# ML estimates for known or invented materials

ML-HSE06 hybrid DFT predicts that Ca₇Zn₁₆SnSb₁₆ (space group Cm, monoclinic) has a formation enthalpy of -0.5 eV atom⁻¹.
ML-r2SCAN+rVV10 predicts that I41/amd Sn(101) on Im-3m W(100) (remark: this method failed a lab check) has a W_sep of 3.6 J m-2.
ML-DD-RSH-CAM gives As_Te in Cu₂CdSiTeSe₃ (space group Cm, monoclinic) (remark: further charges may be stable) a transition level ε(0/−) measured from the VBM of 0.5 eV.
ML-r2SCAN meta-GGA predicts that amorphous SiN:H (59 at.% Si, 38 at.% N and 3 at.% H, density 2.236 g/cm³) (remark: a learned potential made the glass) has a static dielectric constant ε_0 of 11.